Pb<sub>2</sub>Ni<sub>2</sub>Nd in I4/mmm, no. 139 by ML-DFT (r2SCAN) => elastic stiffness C33 120 GPa
GdTi$_{5}$Zn$_{12}$AgSn$_{3}$ in P$\bar{6}$2m by ML-DFT (r2SCAN) => elastic stiffness C33 166 GPa
CdGa$_{4}$Ac$_{4}$Ge in R3m by ML-r2SCAN+rVV10 => elastic stiffness C33 94 GPa
KCa$_{2}$H$_{2}$Si$_{3}$BO$_{11}$ in P$\bar{1}$ by ML-r2SCAN+U => elastic stiffness C33 148 GPa
BaSrH$_{8}$N$_{4}$ in P2$_{1}$/c by ML-DFT (r2SCAN) => elastic stiffness C33 38 GPa
Y$_{5}$Ru$_{2}$In in I4/mcm by ML-DFT (r2SCAN) => elastic stiffness C33 81 GPa
La$_{6}$PbO$_{5}$ in P222 by ML-r2SCAN+rVV10 => elastic stiffness C33 127 GPa
Li6Hf2O7 in P21/c by ML-DFT (r2SCAN) => elastic stiffness C33 204 GPa
MgNiPt in Imma by ML-DFT (r2SCAN) => elastic stiffness C33 238 GPa
Ba2Mg2BiSbSe in C2/m by ML-r2SCAN+rVV10 and r2SCAN => elastic stiffness C33 60 GPa
Sc$_{2}$ZnIn$_{3}$ in Fmmm by ML-DFT (r2SCAN) => elastic stiffness C33 128 GPa
Zr$_{2}$WSiS$_{8}$ in P312 by ML-r2SCAN+rVV10 => elastic stiffness C33 31 GPa